BiAsO4 [P3121], interstitial Bi | ML-HSE06 (remark: further charges may be stable) | transition level above valence band (0/-1) 3.60 eV
Sc2O2N3 [C2/m], (31-1) surface | an ML model of the study of adsorption in HSE06 (starting from r²SCAN's structures) | adsorption energy of H by HSE06 -0.33 eV